Estimates for ideal, clean interfaces

Crystal	Theory	Remark	Work of separation [J/m^2]
R-3m LiPb(01-12) deposited on P6_3/mmc MoTe2(0001)	ML-r2SCAN+rVV10	this method failed a lab check: work of separation	0.44
Pnma PtGe(001) deposited on P-3m1 SrMg2Sb2(10-11)	ML-r2SCAN+rVV10	this method failed a lab check: work of separation	1
Pm-3n Nb3Pt(100) on Pm-3m LaPd3(111)	ML-r2SCAN+rVV10	-	3.39
Fm-3m Co2FeGa(100) deposited on Pm-3n Cr3Si(100)	ML-r2SCAN+rVV10	-	4.8